Surrogate-model predictions

wurtzite ZnO, interstitial Cr next to interstitial H
functional: surrogate HSE06
Fermi-level-dependent binding energy at mid-gap: -0.47 eV

β-Ga2O3, one P atom in place of a host O atom immediately neighbouring the Zn_Ga substitutional defect
functional: ML-predicted HSE06
binding energy evaluated at mid-gap: 1.14 eV

diamond (C), one Zn atom in place of a host C atom and the V_C defect on neighbouring sites
functional: estimated HSE06
fixed-charge binding energy for Zn_C(-1) + v_C(-1) → Zn_C–v_C(-2): 6.96 eV

silicon, one Cu atom in an interstitial position and P on the Si sublattice side by side
functional: ML-predicted HSE06
binding energy with the Fermi level at mid-gap: -0.41 eV

bulk 2H-WSe2, oxygen atom occupying a selenium site paired with titanium on the tungsten site
functional: ML-predicted HSE06
binding energy (positive if they attract) (O_Se(0) + Ti_W(0) → O_Se–Ti_W(0)): 0.4 eV

beta-Si₃N₄, beryllium interstitial next to the vanadium interstitial
functional: ML-predicted HSE06 hybrid DFT
binding energy (positive if they attract) (between neutral defects): 1.43 eV

bixbyite In2O3 [Ia-3], nearest-neighbour configuration of the Sc_In substitutional defect and one Mg atom in place of a host In atom
functional: surrogate HSE06
charge-conserving binding energy for Mg_In(0) + Sc_In(0) → Mg_In–Sc_In(0): 0.18 eV

fluorite CeO2, Cl_O substitution beside substitutional Al on the Ce sublattice
functional: ML-HSE06
neutral complex dissociation energy: 3.95 eV

rutile GeO2, nearest-neighbour pair of the Mn interstitial and the Ga_Ge substitutional defect
functional: ML-estimated HSE06
fixed-charge binding energy (q = +1): 1.14 eV

wurtzite AlN [P63mc], O substituting for N paired with Zr in place of one Al atom
functional: estimated HSE06
fixed-charge binding energy for O_N(-1) + Zr_Al(-1) → O_N–Zr_Al(-2): 1.5 eV

hafnon (HfSiO4), Lu on Hf's site next to Nb on Hf's site
functional: ML-predicted HSE06
binding energy for E_F pinned at the conduction band's bottom: -0.7 eV

monoclinic ZrO2, Ca on Zr's site next to interstitial O
functional: ML-predicted HSE06
binding energy of the -2 complex: 0.5 eV

tetragonal SrTiO3, nearest-neighbor pair of a nitrogen interstitial and substitutional magnesium on the titanium sublattice
functional: ML-HSE06
binding energy (positive if they attract) (between neutral defects): 2.45 eV

α-Al2O3 [R-3c], iron substituting for aluminum paired with an yttrium atom occupying an aluminum site
functional: estimated HSE06
reaction energy gain for Fe_Al(-1) + Y_Al(0) → Fe_Al–Y_Al(-1): 0.23 eV

HfZrO4 [Pc], La on the Zr sublattice as a nearest neighbour of Lu on the Hf sublattice, an ordered alloy
functional: estimated HSE06
pair binding energy for a Fermi level at the conduction band's bottom: -0.12 eV

β-SiC, single Co interstitial with a single As atom replacing C as its nearest neighbour
functional: surrogate HSE06
binding energy (positive if they attract) (Fermi level at mid-gap): -0.46 eV

HfO2 [Pca21], Al on Hf's site next to interstitial O
functional: ML-predicted HSE06
complex binding energy, Al_Hf(-1) + O_i(-2) → Al_Hf–O_i(-3): 0.2 eV

fluorite CaF2, one N atom in an interstitial position directly beside substitutional Mg on the Ca site
functional: estimated HSE06
defect-pair binding energy for Mg_Ca(0) + N_i(+2) → Mg_Ca–N_i(+2): 0.61 eV

wurtzite GaN, Mg on Ga's site next to Re on Ga's site
functional: ML-HSE06
binding energy (positive if they attract) (Mg_Ga(-1) + Re_Ga(0) → Mg_Ga–Re_Ga(-1)): 0.17 eV

zinc-blende InP, As at an In site next to a Ni_i interstitial
functional: ML-HSE06
binding energy (positive if they attract) (As_In(0) + Ni_i(0) → As_In–Ni_i(0)): 0.56 eV

hexagonal BN, first-neighbour pair formed by one Ga atom in place of a host B atom and Zn occupying one B site
functional: estimated HSE06
binding energy at E_F = mid-gap: -0.13 eV

cubic BAs [F-43m], Hf on B's site next to Nb on B's site
functional: ML-HSE06
stabilization energy of the pair in Hf_B(+1) + Nb_B(+1) → Hf_B–Nb_B(+2): -0.16 eV

InGaZnO4 [P2/m], W in place of one Zn atom paired with an Y_In substitution, an ordered alloy
functional: ML-predicted HSE06
association energy for W_Zn(+2) + Y_In(0) → W_Zn–Y_In(+2): 0.06 eV

zinc-blende GaAs [F-43m], nearest-neighbour configuration of C on the Ga sublattice and an interstitial N atom
functional: estimated HSE06
binding energy of the neutral pair: 2.25 eV

germanium, complex of aluminum on the germanium site and a beryllium interstitial
functional: surrogate HSE06
pair binding energy at total charge +1: 0.87 eV

hexagonal La2O3, complex of one Ge atom in place of a host La atom and one Ga atom in place of a host La atom at nearest-neighbour separation
functional: ML-estimated HSE06
charge-neutral pair binding energy: 0.27 eV

orthorhombic Si2N2O, complex of Ti at a Si site and interstitial O
functional: surrogate HSE06
neutral complex dissociation energy: 0.5 eV

zinc-blende ZnSe, I on the Se sublattice immediately neighbouring an extra Li atom between lattice sites
functional: surrogate HSE06
energy released by the reaction I_Se(+1) + Li_i(+1) → I_Se–Li_i(+2): -0.37 eV

anatase TiO2 [I41/amd], complex of a gallium atom occupying a titanium site and a strontium atom occupying a titanium site
functional: ML-predicted HSE06
stabilization energy of the pair in Ga_Ti(-1) + Sr_Ti(-2) → Ga_Ti–Sr_Ti(-3): -0.04 eV

rhombohedral LaAlO3, Ga_Al-Lu_Al pair
functional: ML-predicted HSE06
defect-pair binding energy for Ga_Al(0) + Lu_Al(0) → Ga_Al–Lu_Al(0): 0.03 eV

bixbyite Sc2O3, Mg at a site normally held by Sc and one Ag atom in place of a host Sc atom side by side
functional: estimated HSE06
binding energy for E_F pinned at the conduction band's bottom: -0.36 eV

CuAu-I ordered InGaAs2 [P-4m2], one Mo atom in place of a host Ga atom adjacent to the S-on-As substitution, an ordered alloy
functional: ML-estimated HSE06
association energy for Mo_Ga(0) + S_As(+1) → Mo_Ga–S_As(+1): 0.22 eV